Estimates from a network trained on simulations for possibly hypothetical materials.

With ML-r2SCANh, we obtain for Zn4ZrHf3N8 (P3m1) an ion-clamped dielectric constant of 7.13.